Estimated by a model fitted to DFT

We ran ML-estimated HSE06 on Ga on Si's site next to Re on Si's site in Si2N2O (space group Cmc21) (remark: shallow levels aren't counted) and found that its (-1/0) charge transition level above the VBM is 3.81 eV.